Predictions of a model fitted to DFT (not calculations):

## Ca2LaIn9 [P21]
ML-r2SCAN results
predicted energy gap: 0.00 eV

## Mn3Pd4Zn [I4/mmm, tetragonal]
ML-r2SCAN results
predicted energy gap: 0.00 eV

## V2Ag11Sb3Te8Se12 [I-42m, tetragonal]
ML-r²SCAN+rVV10 results
predicted energy gap: 0.00 eV

## Zr12Ta4Ti3N16 [C2/m, monoclinic]
ML-r2SCAN results
predicted energy gap: 0.00 eV

## KCo3NiF9 [P4_2/mnm, tetragonal]
ML-r²SCAN+U results
predicted energy gap: 3.83 eV

## Sr2TlCu2AgS4 [P2_1, monoclinic]
ML-r2SCAN results
predicted energy gap: 1.31 eV

## Y2Rh3Ir [R-3m, rhombohedral]
ML-r2SCAN results
predicted energy gap: 0.00 eV

## SrIn2Zn5 [Immm]
ML-r2SCAN results
predicted energy gap: 0.00 eV